Estimated by a model fitted to DFT

| Compound | Space group | System | Functional | Result |
|---|---|---|---|---|
| zinc-blende CdTe | F-43m | Na on Cd's site next to P on Te's site | estimated HSE06 | binding energy for Na_Cd(-1) + P_Te(+1) → Na_Cd–P_Te(0) 0.8 eV |
| zinc-blende AlAs | F-43m | complex of substitutional La on the Al sublattice and a N atom at an interstitial site | ML-HSE06 | binding energy (positive if they attract) (Fermi level at mid-gap) 0.29 eV |
| 4H-SiC | - | single K interstitial with the B-on-C substitution as its nearest neighbour | surrogate HSE06 | binding energy of the neutral pair 3.38 eV |
| diamond cubic Si | - | interstitial Ni next to interstitial Si | surrogate HSE06 | equilibrium binding energy at the conduction band's bottom 0.84 eV |
| α-quartz SiO2 | P3221 | F occupying one O site in the first coordination shell of the K_Si substitutional defect | ML-estimated HSE06 | binding energy of the complex formed via F_O(+1) + K_Si(+1) → F_O–K_Si(+2) 1.56 eV |
| zinc-blende SiGe | F-43m | complex of Na on the Si site and Sb on the Si site, an ordered alloy | estimated HSE06 | binding energy when E_F lies at the valence band's top 0.13 eV |
| diamond | - | Be occupying one C site adjacent to the Se-on-C substitution | estimated HSE06 | binding energy of the 0 complex 5.42 eV |
| wurtzite GaN | P63mc | Ca_Ga-N_i complex | ML-HSE06 | binding energy at E_F = mid-gap 0.91 eV |
| α-Al2O3 | - | substitutional Li on the Al sublattice next to Sb replacing an Al atom | estimated HSE06 | binding energy associated with Li_Al(-1) + Sb_Al(+2) → Li_Al–Sb_Al(+1) 1.38 eV |
| wurtzite AlN | P63mc | extra C atom between lattice sites adjacent to Sr occupying one Al site | estimated HSE06 | binding energy with the Fermi level at mid-gap 0.89 eV |
| β-Ga2O3 | - | Cu_Ga-Ni_i complex | estimated HSE06 | binding energy (positive if they attract) (Fermi level at the conduction band's bottom) 0.8 eV |
| bixbyite In2O3 | Ia-3 | Zn on the In sublattice with interstitial Cl as its nearest neighbour | estimated HSE06 | complex binding energy for total charge +2 0.3 eV |
| CaF2 | Fm-3m | Ag on Ca's site next to interstitial Cr | ML-estimated HSE06 | defect-pair binding energy for Ag_Ca(0) + Cr_i(+3) → Ag_Ca–Cr_i(+3) 0.64 eV |
| zinc-blende GaSb | F-43m | one Si atom in place of a host Sb atom directly beside a single As atom replacing Ga | ML-HSE06 | binding energy (positive if they attract) (As_Ga(+1) + Si_Sb(-1) → As_Ga–Si_Sb(0)) 0.36 eV |
| quartz-type GeO2 | - | Be on Ge's site next to Na on Ge's site | ML-predicted HSE06 | binding energy for Be_Ge(-2) + Na_Ge(-3) → Be_Ge–Na_Ge(-5) -2.63 eV |
| zinc-blende GaAs | - | Fe_Ga-Li_Ga pair | ML-estimated HSE06 | binding energy (positive if they attract) (Fe_Ga(0) + Li_Ga(-1) → Fe_Ga–Li_Ga(-1)) 0.22 eV |
| rhombohedral LaAlO3 | R-3c | nearest-neighbour pair of the Cr interstitial and the Ti_La substitutional defect | ML-estimated HSE06 | binding energy (attraction positive) for Ti_La(0) + Cr_i(0) → Ti_La–Cr_i(0) 1.37 eV |
| β-Si3N4 | - | C_N-Li_i pair | estimated HSE06 | binding energy (positive if they attract) (between neutral defects) 4.17 eV |
| cubic Sc2O3 | Ia-3 | interstitial Mn next to substitutional F on the O site | estimated HSE06 | fixed-charge binding energy (q = -2) 0.69 eV |
| A-La2O3 | - | substitutional Zr on the La site adjacent to a single F atom replacing O | surrogate HSE06 | neutral-state association energy 0.58 eV |
| HfZrO4 | Pc | Mn interstitial directly beside one Mn atom in an interstitial position, an ordered alloy | ML-predicted HSE06 | binding energy (positive if they attract) (Mn_i(+1) + Mn_i(+2) → Mn_i–Mn_i(+3)) 0.38 eV |
| monoclinic ZrO2 | - | nearest-neighbour configuration of one Ba atom in place of a host Zr atom and a single Sc atom replacing Zr | estimated HSE06 | complex binding energy for total charge 0 0.92 eV |
| MgO | Fm-3m | Nb on the Mg sublattice immediately neighbouring substitutional Y on the Mg site | estimated HSE06 | defect-pair binding energy for Nb_Mg(+2) + Y_Mg(+1) → Nb_Mg–Y_Mg(+3) -0.75 eV |
| rutile TiO2 | - | first-neighbour pair formed by an interstitial Li atom and Mn on the Ti sublattice | ML-estimated HSE06 | neutral-state association energy 1.76 eV |